Task: estimate the ML model of a dielectric-dependent hybrid + spin-orbit coupling result for the interface of β-Al2O3 with β-Al0.5Ga1.5O3, coherently strained to (010)-oriented β-In0.5Ga1.5O3 (remark: this method failed a lab check).
Answer: conduction band offset ΔE_c (positive if lower in the first layer) -1.45 eV

Task: estimate the ML model of a dielectric-dependent hybrid + spin-orbit coupling result for the interface of β-Al0.5In0.5GaO3 with β-Al0.5In0.25Ga1.25O3, coherently strained to (−201)-oriented β-Al0.5Ga1.5O3 (remark: this method failed a lab check).
Answer: conduction band offset ΔE_c (positive if lower in the first layer) 0.21 eV

Task: estimate the ML model of a dielectric-dependent hybrid + spin-orbit coupling result for the interface of β-AlGaO3 with β-Al1.5In0.5O3, coherently strained to (−201)-oriented β-Ga2O3 (remark: this method failed a lab check).
Answer: conduction band offset ΔE_c (positive if lower in the first layer) 0.17 eV

Task: estimate the ML model of a dielectric-dependent hybrid + spin-orbit coupling result for SrHfO3/SrZr0.5Hf0.5O3 on PrScO3(001) (remark: this method failed a lab check).
Answer: conduction band offset ΔE_c (positive if lower in the first layer) -0.28 eV

Q: What does an ML model of a dielectric-dependent hybrid + spin-orbit coupling give for SrSnO3/BiInO3 on SrSnO3(001) (remark: this method failed a lab check)?
A: The conduction band offset ΔE_c (positive if lower in the first layer) is 0.68 eV.

Task: estimate the ML model of a dielectric-dependent hybrid + spin-orbit coupling result for the interface of K0.5Na0.5TaO3 with LaAl0.5Sc0.5O3, coherently strained to (001)-oriented Y0.5Bi0.5GaO3 (remark: this method failed a lab check).
Answer: conduction band offset ΔE_c (positive if lower in the first layer) 2.58 eV

Q: What does an ML model of a dielectric-dependent hybrid + spin-orbit coupling give for the interface of β-AlGaO3 with β-In0.5Ga1.5O3, coherently strained to (001)-oriented β-Ga2O3 (remark: this method failed a lab check)?
A: The conduction band offset ΔE_c (positive if lower in the first layer) is -1.23 eV.

Q: What does an ML model of a dielectric-dependent hybrid + spin-orbit coupling give for the interface of NaTaO3 with SrSn0.25Ti0.75O3, coherently strained to (001)-oriented PbZrO3 (remark: this method failed a lab check)?
A: The conduction band offset ΔE_c (positive if lower in the first layer) is -0.26 eV.

Q: What does an ML model of a dielectric-dependent hybrid + spin-orbit coupling give for the interface of SrZr0.25Ti0.75O3 with NaSbO3, coherently strained to (001)-oriented AgTaO3 (remark: this method failed a lab check)?
A: The conduction band offset ΔE_c (positive if lower in the first layer) is -1.41 eV.

Q: What does an ML model of a dielectric-dependent hybrid + spin-orbit coupling give for the interface of BiGaO3 with PbTiO3, coherently strained to (001)-oriented KTaO3 (remark: this method failed a lab check)?
A: The conduction band offset ΔE_c (positive if lower in the first layer) is -0.38 eV.

Q: What does an ML model of a dielectric-dependent hybrid + spin-orbit coupling give for the interface of PbHf0.25Ge0.75O3 with YSc0.5In0.5O3, coherently strained to (001)-oriented KTaO3 (remark: this method failed a lab check)?
A: The conduction band offset ΔE_c (positive if lower in the first layer) is 2.69 eV.

Task: estimate the ML model of a dielectric-dependent hybrid + spin-orbit coupling result for the interface of LaInO3 with KNbO3, coherently strained to (001)-oriented Ba0.5Sr0.5Hf0.5Sn0.5O3 (remark: this method failed a lab check).
Answer: conduction band offset ΔE_c (positive if lower in the first layer) -1.96 eV

Task: estimate the ML model of a dielectric-dependent hybrid + spin-orbit coupling result for the interface of β-Al0.25In0.5Ga1.25O3 with β-In0.25Ga1.75O3, coherently strained to (001)-oriented β-Ga2O3 (remark: this method failed a lab check).
Answer: conduction band offset ΔE_c (positive if lower in the first layer) 0.04 eV

Task: estimate the ML model of a dielectric-dependent hybrid + spin-orbit coupling result for β-Al0.25In0.25Ga1.5O3/β-Al0.75Ga1.25O3 on β-Al1.5In0.5O3(−201) (remark: this method failed a lab check).
Answer: conduction band offset ΔE_c (positive if lower in the first layer) 0.44 eV

Task: estimate the ML model of a dielectric-dependent hybrid + spin-orbit coupling result for the interface of β-Ga2O3 with β-Al0.25Ga1.75O3, coherently strained to (−201)-oriented β-AlGaO3 (remark: this method failed a lab check).
Answer: conduction band offset ΔE_c (positive if lower in the first layer) 0.19 eV

Q: What does an ML model of a dielectric-dependent hybrid + spin-orbit coupling give for β-Al0.25In0.5Ga1.25O3/β-Al1.25In0.25Ga0.5O3 on β-Ga2O3(001) (remark: this method failed a lab check)?
A: The conduction band offset ΔE_c (positive if lower in the first layer) is 0.85 eV.